About these data: all values are estimated by a machine-learned model of the named method and are neither calculated nor measured. Some random noise has been added.

With the ML-predicted DFT-r2SCAN functional, the relaxed work of adhesion for an interface holding 12.7 atoms/nm² of Cl between molybdenum(110) and Mo-terminated cubic perovskite-type strontium molybdate(IV) (001) (remark: not checked against measurements) works out to about 1.5 J/m^2.
The predicted relaxed work of separation (impurity left on the energetically preferred surface) for monoclinic tungsten trioxide-type tungsten trioxide (001) coated with cobalt(0001), with 5.5 atoms of B per square nanometre at the boundary (remark: not checked against measurements), using ML-predicted DFT-r2SCAN, is 1.1 J/m^2.
[ML-predicted DFT-r2SCAN] The work of separation after relaxation for rhodium(111) on Si-terminated X1 oxyorthosilicate-type lanthanum oxyorthosilicate (010) with H impurities at 8.1e14 cm⁻² trapped beneath the film (remark: not checked against measurements) is about 0.6 J/m^2.
What does ML-predicted r2SCAN+rVV10 give for the relaxed separation work (lower of the values for leaving the impurity on the film or on the substrate) of palladium(001) on BaO-terminated cubic perovskite-type barium titanate (001) with 6.3 atoms of Ti per square nanometre between them (remark: this method failed a lab check: a work of adhesion's change between two substrates)? 1.53 J/m^2.
[ML-predicted r2SCAN+rVV10] The interfacial work of separation for a layer of iron(110) on a substrate of β-NaFeO2-type magnesium silicon nitride (100) with N at 3.1 atoms per nm² sandwiched between them (remark: this method failed its lab check) is 2.47 J/m^2.
The short answer is that the ML-predicted r2SCAN+rVV10 interfacial work of separation for the cobalt(0001)/rhombohedral oxyfluoride-type yttrium oxyfluoride (0001) interface after the addition of 5.4 Cl atoms per square nanometre (remark: this method failed a lab check: a work of adhesion's change between two substrates) is about 0.2 J/m^2.
If ML-predicted DFT-r2SCAN is used for chromium(110) bonded to silicon nitride (10-10) (β-silicon nitride type) with 5.4e14 atoms/cm² of B in between (remark: not checked against measurements), the resulting work of separation (relaxed, with the impurity staying on whichever surface gives the lower energy) is 2.7 J/m^2.
For the interfacial work of separation (both surfaces relaxed, impurity retained by the one that binds it more strongly) of a layer of platinum(111) on a substrate of B-type pentoxide-type niobium pentoxide (111) with a sheet density of 1.4e15 F atoms per cm² sandwiched between them (remark: this method failed a lab check: a work of adhesion's change between two substrates), ML-predicted r2SCAN+rVV10 yields 0.8 J/m^2.
Result for the titanium nitride (001)/Zr-terminated aluminium diboride-type zirconium diboride (0001) stack with a sheet density of 4.8e14 B atoms per cm² between the layers (remark: this method has passed no lab check, and failed one on pairs that react), ML-predicted r2SCAN+rVV10 level, relaxed adhesion energy (work per area to split the interface, minimized over which surface keeps the impurity): 3.63 J/m^2.
If you need the relaxed work of adhesion for molybdenum(110) bonded to β-YF3-type yttrium fluoride (010) with an amount of C equivalent to 0.33 ML in between (remark: this method failed a lab check: a work of adhesion's change between two substrates), ML-predicted r2SCAN+rVV10 gives 0.6 J/m^2.
We consider a layer of iron(110) on a substrate of rock salt-type hafnium carbide (001) with an amount of Si equivalent to 0.38 ML sandwiched between them (remark: this method has passed no lab check, and failed one on pairs that react), for which the ML-predicted r2SCAN+rVV10 separation energy per unit area (after relaxation, impurity kept on the side that minimizes the energy) is 2.61 J/m^2.
The ML-predicted DFT-r2SCAN prediction for the relaxed work of separation of hafnium oxide (101) (tetragonal zirconia type) coated with molybdenum(110), with a sheet density of 1.3e15 O atoms per cm² at the boundary (remark: not checked against measurements) is 0.2 J/m^2.
